Learned estimates of DFT results for known or invented materials

Crystal & Functional & Remark & Estimated optical band gap (Tauc) [eV] \\
\hline
amorphous P₃Se₂ & ML-r²SCAN with HSE06's shift & a learned potential made the glass; this method failed a lab check & 1.58 \\